Task: estimate the ML-r2SCAN+rVV10 result for a-Sn₀.₈₂Si₀.₁Al₀.₀₈O₁.₉₆ (remark: a learned potential made the glass).
Answer: formation energy E_f -1.93 eV per atom

Task: estimate the ML-r²SCAN result for Nb₇₆Ta₁₃Ti₁₁ metallic glass (remark: a learned potential made the glass).
Answer: formation energy E_f 0.17 eV per atom

Task: estimate the ML-r2SCAN+rVV10 result for a-Si₀.₉₁Ca₀.₀₉OxNy (N/(N+O) = 0.66) (remark: a learned potential made the glass).
Answer: formation energy E_f -1.68 eV per atom

Q: What does ML-r2SCAN+rVV10 give for a-In₀.₅₆Zn₀.₂₇Si₀.₁₇O₁.₄₅ (remark: a learned potential made the glass)?
A: The formation energy E_f is -1.97 eV per atom.

Task: estimate the ML-r2SCAN+rVV10 result for a-In₀.₇₇Si₀.₁₄Ga₀.₀₉O₁.₅₇ (remark: a learned potential made the glass).
Answer: formation energy E_f -1.99 eV per atom

Q: What does ML-r2SCAN+rVV10 give for amorphous Si43P30B23Ba4 oxide (remark: a learned potential made the glass)?
A: The formation energy E_f is -2.67 eV per atom.

Q: What does ML-r2SCAN+rVV10 give for a-As₁₆Ge₅₄Hf₂₀Se₁₀ (remark: a learned potential made the glass)?
A: The formation energy E_f is -0.27 eV per atom.

Q: What does ML-r2SCAN+rVV10 give for a-As₈Se₇₅Si₁₇ (remark: a learned potential made the glass)?
A: The formation energy E_f is -0.19 eV per atom.

Q: What does ML-r2SCAN+rVV10 give for a-Al₀.₄₃Si₀.₃₉Na₀.₁₈O₁.₅₁₅ (remark: a learned potential made the glass)?
A: The formation energy E_f is -3.00 eV per atom.

Task: estimate the ML-r²SCAN result for amorphous Zr85Sc15 (remark: a learned potential made the glass).
Answer: formation energy E_f 0.14 eV per atom

Q: What does ML-r²SCAN give for a-Mo₁₉Ni₃₅Si₄₆ (remark: a learned potential made the glass)?
A: The formation energy E_f is -0.26 eV per atom.

Q: What does ML-r2SCAN+rVV10 give for amorphous 87.6SiO₂–6.2La₂O₃–6.2Sc₂O₃ (mol%) (remark: a learned potential made the glass)?
A: The formation energy E_f is -3.13 eV per atom.